Machine-learning estimates, not calculations

cubic NdS(100) on top of cubic BaNbO3(100) | ML-r2SCAN+rVV10 | work of separation: 2.39 J/m^2
Cmmm Ta5B6(010) on C2 Ni5Ge3(100) | ML-r2SCAN+rVV10 | work of separation: 5.36 J/m^2